Estimated by a model fitted to DFT

{"compound": "Ti5Se4 (110) [I4/m]/TiSi2 (001) [Fddd] interface", "method": "ML-r2SCAN+rVV10", "work of separation [J/m²]": 1.65}
{"compound": "ScPt3 (110) [Pm-3m]/MoO2 (10-1) [P21/c] interface", "method": "ML-r2SCAN+rVV10", "work of separation [J/m²]": 1.97}